{"formula": "Ba1 Ge4 O12 Zn3", "sg": "#204", "xc": "ML-r2SCAN meta-GGA", "vibrational free energy at 200 K [meV atom⁻¹]": 59.0}